Rough figures, taken from calculations and perturbed at random

1. β-Ga2O3 in C2/m, monoclinic, nitrogen-aluminum pair (N(O)–Al(Ga)): approximate HSE06 hybrid DFT (remark: Al_Ga–N_O(+5) may not be converged; Al_Ga–N_O(+4) has rearranged away from the named sites; the host may rearrange around Al_Ga–N_O(+4); the host may rearrange around Al_Ga–N_O(+5)) (5+/4+) charge transition level above the VBM 0.88 eV
2. diamond cubic Si in Fd-3m, cubic, tellurium-germanium pair (Te(Si)–Ge(Si)): approximate HSE06 hybrid DFT (2+/+) charge transition level above the VBM 0.67 eV
3. alpha-quartz O2Si, lithium-carbon pair (Li(i)–C(O)): approximate HSE06 hybrid DFT (remark: C_O–Li_i(+1) is lower with its parts further apart) (+/0) charge transition level above the VBM 3.41 eV
4. o-HfO2 in Pca21, orthorhombic, vacancy-yttrium pair (v(O)–Y(Hf)): approximate HSE06 hybrid DFT (0/-) charge transition level above the VBM 4.18 eV